Estimates, from a fitted model

For each compound: ML-estimated optical refractive index; ML-estimated bulk modulus [gigapascals]; ML-estimated formation energy [eV per atom]
Mn$_2$Na$_2$S$_3$O$_{12}$ | 1.6, 50, -1.9
ZnBa$_3$GeN$_4$ | 2.5, 75, -0.71
Ca2Al2SiH2O8 | 1.7, 90, -3.0
TeH4Te3 (Pmna) | 2.9, 11, 0.08
GeC (germanium carbide) | 2.8, 200, 0.12
Cd$_{0.15}$Mn$_{0.85}$Te | 3.0, 36, -0.52
Ce$_3$Si$_2$Se$_8$Br | 2.5, 47, -1.6
Nb$_{0.44}$Ta$_{0.56}$BO$_4$ | 2.2, 280, -2.9
Pt$_2$K$_2$S$_3$O$_{12}$ | 1.7, 32, -1.5
Sr3Hf2Sn2S9 | 2.9, 57, -1.7
CaGaGeO$_5$H | 1.8, 100, -2.3
Bi2NiBaO5 | 2.3, 65, -1.7
InSbO$_3$ | 2.2, 59, -1.7
PbCaSrF$_6$ | 1.6, 67, -3.5
Gd$_2$TeSe$_2$ | 3.0, 50, -1.9
Zn$_5$Rb$_4$S$_6$O$_{25}$ | 1.6, 31, -1.9
K$_2$AsF$_7$ | 1.3, 20, -2.7
Sc$_4$Cu$_3$Sr$_3$O$_{12}$ | 2.1, 150, -2.9
Rb2As4Pd3O14 | 1.8, 31, -1.4
Pd$_2$TiLa$_5$RbO$_{12}$ | 2.2, 120, -3.0
KDyTe2 | 2.6, 30, -1.6
CdAs$_2$O$_4$ | 2.0, 41, -1.4
K3Sr2Ta3Au4F34 | 1.5, 19, -2.6
N$_2$H$_8$PdF$_6$ | 1.5, 23, -1.2
PdLi$_2$F$_4$ (R$\bar{3}$, #148) | 1.5, 47, -2.5
Ga4Cr3ErO12 | 2.1, 220, -2.5
Sn$_{0.5319}$Tb$_{0.0591}$Cd$_{0.277}$Sr$_{0.132}$F$_2$ | 1.7, 36, -2.7
NCs4VO3 | 1.9, 27, -1.7
SnCu$_4$Sr$_6$F$_{24}$ | 1.5, 64, -3.2
K4Zr2CoH6F20 | 1.4, 24, -2.8
Y3BiO6 | 2.1, 120, -3.2
Ca$_{0.114}$Mg$_{0.266}$Sr$_{0.31}$Ba$_{0.31}$F$_2$ | 1.5, 64, -4.1